Estimated by a model fitted to DFT

compound, space group, case, method, remark, result
monoclinic HfO2, P21/c, Sr_Hf substitutional defect paired with one Te atom in place of a host O atom at nearest-neighbour distance, surrogate HSE06, shallow levels aren't counted, ε(+2/0) referenced to the valence band edge 1.88 eV
diamond cubic Si, Fd-3m, complex of an extra N atom between lattice sites and a vacancy left by a missing Si atom at nearest-neighbour separation, ML-predicted HSE06, -, binding energy (positive if they attract) (v_Si(0) + N_i(+1) → v_Si–N_i(+1)) 2.62 eV